Output of a DFT surrogate for known or invented materials:

ML-r²SCAN predicts that the (1-10) surface of Rb4Zr9ScO26 (P1) has a surface energy σ of 0.65 J m-2. ML-r²SCAN predicts that the (105) surface of Sr2CdB6O12 (I-4m2) has a surface energy σ of 0.75 J m-2. ML-r2SCAN+rVV10 predicts that rhombohedral InCuO2 (01-15) (R-3m) has a surface energy σ of 1.24 J m-2. ML-r²SCAN predicts that tetragonal Nb5ScN6 (001) (P4/mmm) has a surface energy σ of 1.33 J m-2. ML-r²SCAN predicts that the (110) surface of Nb2Ga6B (Fm-3m) has a surface energy σ of 0.83 J m-2. ML-r²SCAN gives tetragonal PdRu3Ti8 (101) (P4/mmm) a surface energy σ of 2.48 J m-2. ML-r²SCAN gives the (301) surface of Ga2Sn7 (Immm) a surface energy σ of 0.42 J m-2. ML-r2SCAN+rVV10 gives trigonal Nd2CdO2B2H8Br2 (0001) (P-3) a surface energy σ of 0.12 J m-2. ML-r2SCAN+rVV10 predicts that hexagonal ScYCs2Se4 (11-22) (P63/mcm) has a surface energy σ of 0.52 J m-2. ML-r²SCAN gives cubic BeMn2Si (110) (F-43m) a surface energy σ of 1.71 J m-2. ML-GGA-PBEsol predicts that the (001) surface of ScHf5N3 (C2/m) has a surface energy σ of 2.17 J m-2. ML-r²SCAN gives tetragonal La4Ge3Ca (001) (P4/mmm) a surface energy σ of 0.68 J m-2. ML-r²SCAN gives orthorhombic Ir3Lu2B6 (131) (Cmmm) a surface energy σ of 2.06 J m-2. ML-r2SCAN+rVV10 gives monoclinic SnCaSr2Te4 (001) (P2/m) a surface energy σ of 0.54 J m-2. ML-r2SCAN+rVV10 predicts that the (102) surface of PdH6N4O4 (P21/m) has a surface energy σ of 0.24 J m-2. ML-r²SCAN predicts that orthorhombic Co2LaSi4 (203) (Pnma) has a surface energy σ of 1.40 J m-2. ML-r²SCAN gives triclinic Nb3TiHf2 (10-1) (P1) a surface energy σ of 2.03 J m-2. ML-r²SCAN predicts that cubic ZrS (110) (Fm-3m) has a surface energy σ of 0.78 J m-2. ML-r²SCAN predicts that the (100) surface of Yb2BiPb3 (P-43m) has a surface energy σ of 0.56 J m-2. ML-r2SCAN+rVV10 predicts that orthorhombic ZrMnCuS4 (110) (Imma) has a surface energy σ of 0.68 J m-2. ML-r²SCAN predicts that orthorhombic B5Co2Ga (110) (Pbam) has a surface energy σ of 1.57 J m-2. ML-LDA predicts that the (21-30) surface of Ta2Sn3B3Rh9 (P-6m2) has a surface energy σ of 2.18 J m-2. ML-r²SCAN predicts that monoclinic As2O5 (331) (C2/c) has a surface energy σ of 0.74 J m-2. ML-r2SCAN+rVV10 predicts that tetragonal Sn5In3Li3 (112) (P-42m) has a surface energy σ of 0.66 J m-2.